{"formula": "CuGa3O6", "sg": "No. 146", "xc": "ML-HSE", "predicted band gap E_g [eV]": 2.73}
{"formula": "Y8MgSe2O10", "sg": "No. 1", "xc": "ML-HSE", "predicted band gap E_g [eV]": 1.26}
{"formula": "Al2Pd2O7", "sg": "No. 83", "xc": "ML-HSE", "predicted band gap E_g [eV]": 2.82}
{"formula": "CdLaSbS", "sg": "No. 18", "xc": "ML-G0W0 with spin-orbit coupling", "predicted band gap E_g [eV]": 0.81}
{"formula": "CsRbSiO2Se", "sg": "No. 14", "xc": "ML-HSE", "predicted band gap E_g [eV]": 4.14}
{"formula": "TiTe2", "sg": "No. 164", "xc": "ML-HSE", "predicted band gap E_g [eV]": 0.00}
{"formula": "Zr3Sb2Te4Au2Se2", "sg": "Cmcm", "xc": "ML-HSE", "predicted band gap E_g [eV]": 0.00}
{"formula": "HfSn3Mo2O14", "sg": "No. 82", "xc": "ML-HSE", "predicted band gap E_g [eV]": 3.72}